Approximate values from a learned model for known or invented materials (not calculations)

We ran ML-r²SCAN on Ba2BiIn3 in Fmmm and found that its imaginary part of the interband dielectric function at 1.25 eV is 18.2.
When Mg4Nb2Ru4TaV in Cmmm is calculated with ML-r²SCAN, the imaginary part of the interband dielectric function at 1.25 eV is 33.5.
When Sc5SrZn2 in I4/mcm is calculated with ML-r²SCAN, the imaginary part of the interband dielectric function at 1.25 eV is 26.4.
When ordered PtGa0.75Al0.25 in P4/mmm is calculated with ML-r²SCAN, the imaginary part of the interband dielectric function at 1.25 eV is 16.9.
When Li2Pt3Ge in R-3m is calculated with ML-r²SCAN, the imaginary part of the interband dielectric function at 1.25 eV is 32.3.
We ran ML-r²SCAN on AlCuSn2Zr in P4/nmm and found that its imaginary part of the interband dielectric function at 1.25 eV is 34.8.
When TiCu6Ga4 in P-6m2 is calculated with ML-r²SCAN, the imaginary part of the interband dielectric function at 1.25 eV is 33.0.
We ran ML-r²SCAN on GeLa2Nd3Rh6 in I41/acd and found that its imaginary part of the interband dielectric function at 1.25 eV is 28.7.
When As7Cr4Cu5HoO3 in P-3 is calculated with ML-r²SCAN, the imaginary part of the interband dielectric function at 1.25 eV is 14.2.
When Co6MgSc5 in Immm is calculated with ML-r²SCAN, the imaginary part of the interband dielectric function at 1.25 eV is 21.9.
We ran ML-r²SCAN on Al4Cu3PdY2 in P-4m2 and found that its imaginary part of the interband dielectric function at 1.25 eV is 19.6.
We ran ML-r²SCAN on AgCuY in P-1 and found that its imaginary part of the interband dielectric function at 1.25 eV is 27.0.